Predictions of a model fitted to DFT

With ML-r²SCAN, we obtain for monoclinic Co<sub>3</sub>SiB<sub>2</sub> [Pm, monoclinic] an interband ε2 (1.5 eV) of 23.3.
With ML-r²SCAN, we obtain for tetragonal La<sub>2</sub>Ir<sub>3</sub>PtSb<sub>4</sub> [P-4m2, tetragonal] an interband ε2 (1.5 eV) of 15.1.
Calculations on Y2MgPt4Zn3 [P-4m2] with ML-r²SCAN yield an interband ε2 (1.5 eV) of 21.7.
Calculations on orthorhombic Sr<sub>9</sub>La<sub>2</sub>Ga<sub>6</sub>Ge<sub>16</sub> [Immm, orthorhombic] with ML-r²SCAN yield an interband ε2 (1.5 eV) of 16.0.
Calculations on orthorhombic Zn<sub>2</sub>Ni [Pnma, orthorhombic] with ML-r²SCAN yield an interband ε2 (1.5 eV) of 20.5.
With ML-r²SCAN, we obtain for orthorhombic Sr<sub>3</sub>Pd<sub>2</sub>Ag<sub>2</sub>Si<sub>4</sub> [Immm, orthorhombic] an interband ε2 (1.5 eV) of 15.2.
Calculations on hexagonal HoNiIn [P-62m, hexagonal] with ML-r²SCAN yield an interband ε2 (1.5 eV) of 19.9.
With ML-r²SCAN, we obtain for rhombohedral LaV<sub>3</sub>Cu<sub>8</sub> [R3m, rhombohedral] an interband ε2 (1.5 eV) of 31.5.